Estimated by a model fitted to DFT

NbAs (001)/HoRh (110) interface
functional: ML-predicted r2SCAN+rVV10
work of separation: 3.45 J/m2

TmAu (100)/ScNi2 (100) interface
functional: ML-predicted r2SCAN+rVV10
work of separation: 3.66 J/m2

ScSb (100)/AcOCl (001) interface
functional: ML-predicted r2SCAN+rVV10
remark: this method failed a lab check: work of separation
work of separation: 0.9 J/m2

ZrB12 (111)/Pt2Te3 (0001) interface
functional: ML-predicted r2SCAN+rVV10
work of separation: 1.02 J/m2

CuAl2 (110)/PbS (110) interface
functional: ML-predicted r2SCAN+rVV10
remark: this method failed a lab check: work of separation
work of separation: 1.05 J/m2

CdTe (111)A/Te4O9 (0001) interface
functional: ML-predicted r2SCAN+rVV10
work of separation: 0.4 J/m2

SrCuAs (0001)/GaSb (111)A interface
functional: ML-predicted r2SCAN+rVV10
work of separation: 1.09 J/m2

ZrOS (110)/PbS (110) interface
functional: ML-predicted r2SCAN+rVV10
work of separation: 1.03 J/m2

Pt (111)/CuBr (110) interface
functional: ML-predicted r2SCAN+rVV10
remark: this method failed a lab check: work of separation
work of separation: 1.22 J/m2

Mg (10-10)/Ru (10-10) interface
functional: ML-predicted r2SCAN+rVV10
work of separation: 3.33 J/m2

PdCoO2 (01-12)/Ta4AlC3 (0001) interface
functional: ML-predicted r2SCAN+rVV10
work of separation: 3.87 J/m2

SrCuAs (10-10)/ZnGa2O4 (100) interface
functional: ML-predicted r2SCAN+rVV10
work of separation: 1.82 J/m2

P42/nmc Nb4O5(100) on P63/m Nb3Se4(10-10)
functional: ML-predicted r2SCAN+rVV10
work of separation: 2.48 J/m2

VNi3 (101)/hexagonal Co (0001) interface
functional: ML-predicted r2SCAN+rVV10
work of separation: 5 J/m2

P-62m TaN(11-20) on P-3m1 Ag2F(10-10)
functional: ML-predicted r2SCAN+rVV10
work of separation: 1.23 J/m2

Fd-3m Ge(100) on Fd-3m ZnGa2O4(100)
functional: ML-predicted r2SCAN+rVV10
work of separation: 1.54 J/m2

I4/mcm CuAl2(211) on F-43m ScNiBi(110)
functional: ML-predicted r2SCAN+rVV10
remark: this method failed a lab check: work of separation
work of separation: 2.04 J/m2

ZrSi2 (021)/ZrC (100) interface
functional: ML-predicted r2SCAN+rVV10
work of separation: 2.15 J/m2

Im-3m Cr(100) on P63/mmc Ti3SiC2(0001)
functional: ML-predicted r2SCAN+rVV10
work of separation: 4.67 J/m2

InAs (110)/Ag2SeO4 (011) interface
functional: ML-predicted r2SCAN+rVV10
work of separation: 0.95 J/m2

Pm-3m RuAl(100) on R-3 ZnTiO3(0001)
functional: ML-predicted r2SCAN+rVV10
remark: this method failed a lab check: work of separation
work of separation: 1.83 J/m2

BiS2 (10-1)/SrAs (10-10) interface
functional: ML-predicted r2SCAN+rVV10
work of separation: 1.24 J/m2

hexagonal NbN (10-10)/BaTe2 (100) interface
functional: ML-predicted r2SCAN+rVV10
remark: this method failed a lab check: work of separation
work of separation: 0.64 J/m2

SnNb2O6 (100)/CoAl2O4 (111) interface
functional: ML-predicted r2SCAN+rVV10
work of separation: 0.81 J/m2

WSi2 (110) covered by TiAl (101)
functional: ML-predicted r2SCAN+rVV10
remark: this method has passed no lab check, and failed one on pairs that react
work of separation: 3.71 J/m2

I4/mcm Ni2B(101) on I41md NbP(001)
functional: ML-predicted r2SCAN+rVV10
work of separation: 4.91 J/m2

Bi (01-12)/GeAsSe (001) interface
functional: ML-predicted r2SCAN+rVV10
remark: this method failed a lab check: work of separation
work of separation: 0.27 J/m2

Pm-3m SrTiO3(110) on Fm-3m Li2Te(111)
functional: ML-predicted r2SCAN+rVV10
work of separation: 0.63 J/m2

ZrTe5 (010)/La4O4Se3 (100) interface
functional: ML-predicted r2SCAN+rVV10
remark: this method failed a lab check: work of separation
work of separation: 0.48 J/m2

tetragonal BaTiO3 (210)/rhombohedral GeTe (11-20) interface
functional: ML-predicted r2SCAN+rVV10
work of separation: 0.79 J/m2

InBi (001)/W5Si3 (100) interface
functional: ML-predicted r2SCAN+rVV10
work of separation: 1.57 J/m2

Co2MnSi (111)/cubic C (111) interface
functional: ML-predicted r2SCAN+rVV10
remark: this method failed a lab check: work of separation
work of separation: 4.86 J/m2